Machine-learning estimates, not calculations

monoclinic Zn3Mo2O9 (001)/monoclinic As2Te3 (001) interface; estimated r2SCAN+rVV10; work of separation 0.31 J/m²
hexagonal Zr (10-11)/orthorhombic Rh2S3 (010) interface; estimated r2SCAN+rVV10 (remark: this method failed a lab check: work of separation); work of separation 4.46 J/m²